Compound & Symmetry & System & Method & Result \\
\hline
NiH3F6(011) & P-1, triclinic & from the bulk band edges & ML-DFT-HSE06 & ionization energy 10.52 eV \\
LuMgLiO3 & Cmcm, orthorhombic & - & ML-DFT-r2SCAN & hole mass 1.80 m_e \\
Zn3Sc5 & P4/mmm, tetragonal & - & ML-DFT-r2SCAN & estimated band gap Eg 0.00 eV \\
Th3Rb4Si4S17 & C2/m, monoclinic & - & ML-r2SCAN+U & estimated band gap Eg 2.07 eV \\